Formula & Space group & Case & Method & Migration energy [eV] \\
\hline
Al3In2GaN6 & P-4m2, No. 115 & Al interstitial migration, ion charge: 3, path: the easiest & ML-r2SCAN on a learned potential's paths & 2.01 \\
Be3CdTe4 & P-43m, No. 215 & Te interstitial migration, path: the easiest & ML-HSE06 on a learned potential's paths & 0.22 \\
La9Al8Ga & Cm, No. 8 & Al vacancy (V_Al) diffusion, path: the easiest & ML-r2SCAN on a learned potential's paths & 1.07 \\
Sr5NbN5 & Pbcm, No. 57 & Sr vacancy (V_Sr) diffusion, ion charge: 2, path: the easiest & ML-HSE06 on a learned potential's paths & 0.98 \\